Machine-learning estimates, not calculations

## polar orthorhombic HfO2, Zr on Hf's site next to interstitial Mn
estimated HSE06 results
remark: shallow levels aren't counted
-1/-2 thermodynamic level (from VBM): 5.5 eV

## InGaZnO4 (P2/m), magnesium substituting for zinc next to strontium on the indium site, an ordered alloy
ML-estimated HSE06 results
remark: shallow levels aren't counted
transition level above valence band (+1/0): 0.22 eV

## zinc-blende GaAs, Cl on As's site next to interstitial C
ML-estimated HSE06 results
remark: shallow levels aren't counted
E(0/-1) − E_VBM: 1.31 eV

## beta-Ga2O3 (C2/m), Ga atom at an interstitial site beside a Mo atom occupying a Ga site
ML-predicted HSE06 results
remark: shallow levels aren't counted
ε(+1/-1) − E_V: 4.15 eV

## 3C-SiC, complex of S occupying one C site and the Sb_Si substitutional defect at nearest-neighbour separation
ML-HSE06 results
remark: shallow levels aren't counted
transition level above valence band (+2/+1): 1.76 eV

## θ-Al2O3, Li atom at an interstitial site beside W in place of one Al atom
surrogate HSE06 results
remark: shallow levels aren't counted
transition level above valence band (0/-1): 5.69 eV

## α-quartz SiO2, complex of a Be_Si substitution and substitutional P on the O sublattice
ML-HSE06 results
remark: shallow levels aren't counted
0/-1 level, VBM-referenced: 3.91 eV

## HfZrO4 (Pc), one O atom in an interstitial position in the first coordination shell of one Si atom in place of a host Zr atom, an ordered alloy
ML-HSE06 results
remark: shallow levels aren't counted
ε(0/-2) referenced to the valence band edge: 2.32 eV